Estimates, from a fitted model

For each compound: ML-estimated cell parameter c [Å]; ML-estimated enthalpy of formation [eV/atom]; ML-estimated volume per atom [Å³]; ML-estimated thermal conductivity κ [W/mK]; ML-estimated Young modulus [GPa]
NSbTb (I4₁md, #109) 10.14 -1.1 20.6 9.7 80
GaSb₃Y₂ (P-4m2, #115) 7.76 -0.9 26.3 13.0 90
I₄K₆S (P4/mnc, #128) 10.92 -1.5 40.7 0.88 18
Na3Sr3GaAs3.8P0.2 (P63mc) 7.08 -0.9 26.9 1.26 56
Zr₀.₁₄Nb₀.₈₆S₂ (R3m, #160) 22.76 -1.3 19.52 4.03 80
Ta₀.₇₈Ti₂.₂₂Al₀.₈₁C₂ (P6₃/mmc, #194) 20.43 -0.8 12.59 25.1 320
Ir₂O₃Sb₂Sm₂ (I4/mmm, #139) 11.50 -2.0 17.71 9.0 120
Ce7Ni3.4Ge4.6In6 (P6/m) 5.45 -0.71 23.1 1.35 90
Ce₀.₉₉Ho₀.₀₁Cu₂.₂Si₂ (I4/mmm, #139) 10.31 -0.57 16.49 14.9 170
Ga₄Ge₃SnSr₂ (P-4m2, #115) 9.03 -0.41 23.7 2.68 74
Cs3ErSe3S12 (R3c) 10.60 -0.73 30.0 0.62 19
Zn2BSbO6 (R-3) 12.00 -2.0 10.44 4.27 160
Be₆Ca₃FFe₅O₁₆ (P6₃/m, #176) 7.09 -2.6 10.39 5.3 160
CsGe₃O₉Ta (P-6c2, #188) 9.85 -2.3 16.08 2.09 100
Li14Ta2(N2O)3 (P-3) 7.74 -1.4 9.61 3.21 150
Co₆NdSi₄ (P-6m2, #187) 5.49 -0.57 12.87 19.9 270
Ir₃Re (P6₃/mcm, #193) 4.357 -0.17 14.13 62 572
CuTl₂ (I4/mcm, #140) 5.66 0.09 21.8 34.4 41
Co₄Ge₃Mn (P6₃/mmc, #194) 6.11 -0.26 12.41 9.0 200
Sr2Fe(Y3O6)2 (R-3) 12.00 -3.5 14.05 2.22 160
AsS₃Sc₄ (I4/mmm, #139) 7.85 -2.0 18.13 20.9 140
AsCr₃Te₃ (P6₃/m, #176) 7.21 -0.35 22.3 1.81 75
Ti2.54Zr2.46Sn3 (P63/mcm) 5.75 -0.63 20.7 5.5 150
Ba₀.₈Ca₀.₂Co₂Si₂ (I4/mmm, #139) 12.64 -0.48 18.00 19.7 130